| Formula | Symmetry | Case | Functional | Result |
|---|---|---|---|---|
| Al5Au2Mg4Zr4 (112) | C2/c, monoclinic | - | an ML model of the study of adsorption in HSE06+D4 (starting from r²SCAN's structures) | ΔE_ads(CO) at the HSE06-D4 level -2.56 eV |
| Li2SeO4 | R-3 | (11-20) surface | an ML model of the study of adsorption in HSE06+D4 (starting from r²SCAN's structures) | ΔE_ads(OH) at the HSE06-D4 level 2.16 eV |
| NiSbTb (10-11) | P-6m2, hexagonal | - | ML-RPBE | adsorption energy of CH3 calculated with the RPBE functional 0.27 eV |
| BCu2Ti2 (110) | P4/nmm, tetragonal | - | ML-RPBE | adsorption energy of OH calculated with the RPBE functional -1.81 eV |
| SiTeZr3 (130) | Cmcm, orthorhombic | - | an ML model of the study of adsorption in HSE06 (starting from r²SCAN's structures) | energy of hydrogen adsorption with the Heyd–Scuseria–Ernzerhof (HSE06) functional -1.33 eV |
| La3OSr (100) | Pm-3m, cubic | - | ML-RPBE | Ead of H using RPBE -0.63 eV |
| Co4FeS4 (211) | I-42m, tetragonal | - | ML-RPBE | Ead of C using RPBE 3.27 eV |
| Fe2HfLa (001) | Pmm2, orthorhombic | - | ML-RPBE | Ead of H using RPBE -0.57 eV |